Machine-learning estimates, not calculations

Crystal; Space group; System; Method; Remark; Result
zinc-blende InP; -; extra O atom between lattice sites and the Ta-on-In substitution on neighbouring sites; estimated HSE06; shallow levels aren't counted; +2/+1 level relative to the VBM 0.99 eV
monoclinic HfO2; -; P_O substitution next to a Ti_Hf substitution; estimated HSE06; -; binding energy (positive if they attract) (Fermi level at the conduction band's bottom) -0.19 eV
wurtzite GaN; -; C on N's site next to interstitial N; ML-predicted HSE06; shallow levels aren't counted; +4/+3 level below the conduction band minimum 2.87 eV
LaAlO3; R-3c; Br migration by the interstitial mechanism, rhombohedral, charge +1; ML-predicted r2SCAN; -; kinetic barrier to long-range diffusion 1.31 eV